At the ML-HSE06 level, Mg on Sb's site in CaSb2O6 (P-31m) (remark: further charges may be stable) shows an ε(−1/0) − Ev of 1.97 eV.
At the ML-r²SCAN+rVV10 level, the Rh (111)–LiF (001) interface (remark: this method failed a lab check) shows an interface separation energy of 0.44 J/m^2.
At the ML-HSE06 level, the (1 -1 1) surface of triclinic SnCaF6 (P-1) (from the bulk band edges) shows an ionization energy of 11.53 eV.
According to ML-r2SCAN, a neutral Se vacancy defect in cubic Mo4GaSe8 (F-43m) (μ_Se at the Se-rich limit) has a formation energy of 3.21 eV.
At the ML-r2SCAN level, cubic Cd2Zr3N (P4_132) shows a bulk resistivity at room temperature of 118 micro-ohm cm.
According to ML-r2SCAN, tetragonal NbZrScO6 (P4_2nm) (remark: without LO-TO splitting) has an ω_max(Γ) of 810 1/cm.
According to ML-r2SCAN, orthorhombic BeKB3O6 (C222_1) has a formation enthalpy of -2.63 eV atom⁻¹.
According to ML-r2SCAN, non-crystalline Te-Ge (5 at.% Ge, balance Te) (remark: a learned potential made the glass) has a static dielectric constant ε0 of 37.8.
According to ML-r²SCAN+rVV10 with HSE06 band edges, 1L BiOBr in contact with VSe2 (remark: this method failed a lab check) has a Schottky barrier height for electrons of 0.34 eV.
According to ML-r²SCAN+U, Mn7CrSb2O15 (C2/m) (at 300 K) has a monoisotopic lattice thermal conductivity of 6.2 W/(m·K).
According to an ML model of a dielectric-dependent hybrid with spin–orbit coupling, a PbZrxTi1−xO3 (x = 0.5)/SrHfxSn1−xO3 (x = 0.75) heterostructure grown on PrScO3(001) (remark: this method failed a lab check) has an Ev(PbZr0.5Ti0.5O3) - Ev(SrHf0.75Sn0.25O3) of 1.50 eV.
At the ML-r²SCAN+rVV10 level, La6As3P2Se (C2/m) shows a shear modulus of 45.8 GPa.
At the ML-r²SCAN+rVV10 with HSE06 band edges level, a Pd3Te2 (010) (Cmcm)/YCuO2 (11-22) (P6_3/mmc) Schottky contact (remark: this method failed a lab check) shows a Schottky barrier height for electrons of 2.62 eV.
According to ML-r²SCAN with HSE06 band edges, a Cl dopant on a Se site in monoclinic FeSbSe (P2_1/c) (remark: further charges may be stable) has an ε(0/+1) − Ev of 0.57 eV.
According to ML-HSE06, LaAl3O6 (C2/c) has an estimated E_gap of 5.77 eV.
According to ML-r2SCAN, non-crystalline indium silicon tantalum lanthanum oxide (Si/(In+Si+Ta+La) = 0.23, Ta/(In+Si+Ta+La) = 0.21, La/(In+Si+Ta+La) = 0.12) (remark: a learned potential made the glass) has a static dielectric constant ε0 of 14.7.